Estimates from a network trained on simulations for materials that may not exist.

crystal	method	remark	work of separation [J/m²]
molybdenum diselenide (0001)/BaMg2Bi2(10-11) interface, coincidence cell 2	ML-r²SCAN+rVV10	this method failed a lab check	0.4